Approximate values from a learned model for materials that may not exist (not simulated directly):

When Cu2InAlSe4 (space group I-42m) (at 300 K) is calculated with ML-DFT-r2SCAN, the lattice thermal conductivity κl in the c direction is 5.3 W/mK.

When monoclinic Li3BiS4 (space group #7) (at 300 K) is calculated with ML-DFT-r2SCAN, the lattice thermal conductivity κl in the c direction is 2.45 W/mK.

We ran ML-r2SCAN+rVV10 on monoclinic Sc2BaTe4 (space group #12) (at 300 K) and found that its lattice thermal conductivity κl in the c direction is 1.78 W/mK.

When NASICON-type KZr2(AsO4)3 (at 300 K) is calculated with ML-DFT-r2SCAN, the lattice thermal conductivity κl in the c direction is 1.03 W/mK.

We ran ML-DFT-r2SCAN on rhombohedral LiPO3 (space group #148) (at 300 K) and found that its lattice thermal conductivity κl in the c direction is 7.0 W/mK.

We ran ML-DFT-r2SCAN on trigonal ZnTiWO6 (space group #163) (at 300 K) and found that its lattice thermal conductivity κl in the c direction is 2.40 W/mK.

When trigonal SrRu2O6 (space group #162) (at 300 K) is calculated with ML-r2SCAN+U, the lattice thermal conductivity κl in the c direction is 3.7 W/mK.

When tetragonal SrMgF4 (space group #88) (at 300 K) is calculated with ML-DFT-r2SCAN, the lattice thermal conductivity κl in the c direction is 1.93 W/mK.